To the reader: each result here is what a machine-learned model estimates the named functional would give, not a calculation or measurement. Some random noise has been added.

Result for a layer of In(101) on a substrate of Al2O3(100) (β-gallia structure) with 1/4 ML of O sandwiched between them (remark: this method failed a lab check: a work of adhesion's change between two substrates), ML-r²SCAN+rVV10 level, work of separation (relaxed separated slabs minus the joined interface, per unit area, with the impurity on its preferred side): about 0.8 J m-2.
Q: What is the ML-r2SCAN interfacial work of separation (both surfaces relaxed, impurity retained by the one that binds it more strongly) for the Sr(111)-on-N-terminated Ta2N(-12-11) (ε-Fe2N type) interface carrying 0.57 ML of Al (remark: not checked against measurements)? A: 1.90 J m-2.
The table lists the ML-r2SCAN interfacial work of separation (both surfaces relaxed, impurity retained by the one that binds it more strongly) for Pd(001) bonded to TiN(001) (rock salt type) with an amount of N equivalent to 3/4 ML in between (remark: not checked against measurements) as 0.1 J m-2.
We report the ML-r²SCAN+rVV10 relaxed work of adhesion for the Ni(001)/TiN(001) (rock salt type) junction incorporating C impurities at 3.7e14 cm⁻² (remark: this method has passed no lab check, and failed one on pairs that react) as 1.8 J m-2.
